Estimates, from a fitted model

# ML-estimated phonon thermal conductivity [W/(m K)]; ML-estimated fusion temperature [kelvins]; ML-estimated enthalpy of formation ΔH_f [eV/atom]; ML-estimated Debye temperature [K]; ML-estimated volume per atom [Å³]
BeAgAs 2.8, 1200, -0.10, 292, 15.5
Ni2Sb2Rh 3.1, 1400, -0.38, 284, 15.9
Sm2Ti2Al2O3 8, 1900, -2.2, 408, 15.1
AgY0.9Ho0.1SiS4 1.1, 1300, -1.3, 278, 22
Ba2Mn6Ni16P13 4.4, 1400, -0.66, 390, 13.4
Sn2SF2 1.1, 760, -1.6, 205, 21
LiFe0.2Ni0.8P 4.2, 1200, -0.67, 416, 13.0
SnBi3SbSe7 (P-3m1, #164) 0.71, 930, -0.34, 178, 28
TiSAs 8, 1500, -1.1, 456, 16.7
AgEr0.4Al0.6Te2 0.54, 1200, -0.65, 170, 29
DyIn0.7Tl0.3Pd2 1.7, 1600, -0.8, 220, 19.2
Fe2.2Ni0.8P 5.1, 1300, -0.40, 410, 11.4
NbFe2Ga 16, 1800, -0.28, 494, 13.0
Sb2TeI4 0.44, 590, -0.28, 120, 39
NbInCo 6.5, 1400, -0.15, 330, 16.5
Ca5Rh2Sb6 1.6, 1400, -0.9, 238, 27
Sr0.6Ba0.4Zn2Sb2 1.5, 1300, -0.58, 217, 27
Bi2Se1.53Te1.47 1.2, 920, -0.22, 172, 31
Sb0.485As0.485Bi0.95S3.08 0.8, 870, -0.27, 199, 24
Ca0.9604Cs0.0196Fe4Sb12.08 1.6, 1100, -0.19, 293, 22
AlTlB2Pb2S7 0.74, 1000, -0.67, 201, 22
Nb0.8075Ta0.0425CoSb 3.9, 1600, -0.35, 366, 17.7
TiCoBi 10, 1500, -0.36, 320, 18.0
PdAlRu2 10, 1900, -0.33, 375, 13.8